Ni alloyed with H (T = 750 K) | ML-DFT-r2SCAN | Gibbs free energy of grain boundary segregation: -0.27 eV
Al alloyed with Ir (T = 650 K) | ML-DFT-r2SCAN | Gibbs free energy of grain boundary segregation: -0.63 eV
Tc in Al at 850 K | ML-DFT-r2SCAN | Gibbs free energy of grain boundary segregation: -0.27 eV
Pd alloyed with Mo (T = 650 K) | ML-DFT-r2SCAN | Gibbs free energy of grain boundary segregation: -0.17 eV
Ga in Cu at 850 K | ML-DFT-r2SCAN | Gibbs free energy of grain boundary segregation: -0.22 eV
Ti alloyed with S (T = 850 K) | ML-DFT-r2SCAN | Gibbs free energy of grain boundary segregation: -0.47 eV
In in Ti at 800 K | ML-DFT-r2SCAN | Gibbs free energy of grain boundary segregation: -0.23 eV
Ni alloyed with La (T = 550 K) | ML-DFT-r2SCAN | Gibbs free energy of grain boundary segregation: -2.20 eV
Se in Cu at 750 K | ML-DFT-r2SCAN | Gibbs free energy of grain boundary segregation: -0.79 eV
Rh alloyed with Ti (T = 500 K) | ML-DFT-r2SCAN | Gibbs free energy of grain boundary segregation: -0.16 eV
Cu alloyed with Te (T = 650 K) | ML-DFT-r2SCAN | Gibbs free energy of grain boundary segregation: -0.94 eV
Al alloyed with Cl (T = 800 K) | ML-DFT-r2SCAN | Gibbs free energy of grain boundary segregation: -1.39 eV
Zn in Au at 900 K | ML-DFT-r2SCAN | Gibbs free energy of grain boundary segregation: -0.19 eV
Ir alloyed with V (T = 600 K) | ML-DFT-r2SCAN | Gibbs free energy of grain boundary segregation: -0.14 eV
Ru alloyed with P (T = 500 K) | ML-DFT-r2SCAN | Gibbs free energy of grain boundary segregation: -1.42 eV
Cu alloyed with In (T = 600 K) | ML-DFT-r2SCAN | Gibbs free energy of grain boundary segregation: -0.55 eV
sulfur in hexagonal close-packed cobalt at 650 K | ML-DFT-r2SCAN | Gibbs free energy of grain boundary segregation: -0.95 eV
Mo alloyed with Ru (T = 900 K) | ML-DFT-r2SCAN | Gibbs free energy of grain boundary segregation: -0.92 eV
Ti alloyed with Cl (T = 850 K) | ML-DFT-r2SCAN | Gibbs free energy of grain boundary segregation: -0.36 eV
Co alloyed with Ru (T = 900 K) | ML-DFT-r2SCAN | Gibbs free energy of grain boundary segregation: -0.23 eV
C in Pd at 650 K | ML-DFT-r2SCAN | Gibbs free energy of grain boundary segregation: -0.24 eV
Cu alloyed with Rh (T = 750 K) | ML-DFT-r2SCAN | Gibbs free energy of grain boundary segregation: -0.13 eV
Ir alloyed with Mn (T = 900 K) | ML-DFT-r2SCAN | Gibbs free energy of grain boundary segregation: -0.14 eV
Al alloyed with Zn (T = 450 K) | ML-DFT-r2SCAN | Gibbs free energy of grain boundary segregation: -0.16 eV
Cu alloyed with Be (T = 650 K) | ML-DFT-r2SCAN | Gibbs free energy of grain boundary segregation: -0.40 eV
Al alloyed with Ba (T = 650 K) | ML-DFT-r2SCAN | Gibbs free energy of grain boundary segregation: -2.23 eV
Al alloyed with O (T = 750 K) | ML-DFT-r2SCAN | Gibbs free energy of grain boundary segregation: -0.30 eV
Cr in Pt at 600 K | ML-DFT-r2SCAN | Gibbs free energy of grain boundary segregation: 0.07 eV
Ti alloyed with Re (T = 600 K) | ML-DFT-r2SCAN | Gibbs free energy of grain boundary segregation: -0.44 eV
C in Rh at 800 K | ML-DFT-r2SCAN | Gibbs free energy of grain boundary segregation: -0.73 eV
W alloyed with Pd (T = 550 K) | ML-DFT-r2SCAN | Gibbs free energy of grain boundary segregation: -1.51 eV
Au alloyed with Hf (T = 450 K) | ML-DFT-r2SCAN | Gibbs free energy of grain boundary segregation: -0.19 eV